Estimated by a model fitted to DFT

surrogate DFT-HSE06 predicts that a vacancy of Sn next to interstitial Be in rutile SnO2 (P42/mnm) (remark: shallow levels aren't counted) has a (−/2−) level relative to the valence band maximum of 2.08 eV.
surrogate DFT-HSE06 gives a N–Fe defect pair (N$_{\mathrm{O}}$–Fe$_{\mathrm{i}}$) in β-gallium(III) oxide (C2/m) (remark: shallow levels aren't counted) a (+/0) level relative to the valence band maximum of 2.77 eV.
ML-estimated DFT-HSE06 predicts that a Pd–Cr defect pair (Pd$_{\mathrm{Si}}$–Cr$_{\mathrm{i}}$) in silicon (remark: shallow levels aren't counted) has a (+/0) level relative to the valence band maximum of 0.36 eV.
ML-estimated DFT-HSE06 predicts that N on O's site next to a vacancy of Hf in HfZrO4 (Pc) (an ordered alloy) (remark: shallow levels aren't counted) has a (−/2−) level relative to the valence band maximum of 2.91 eV.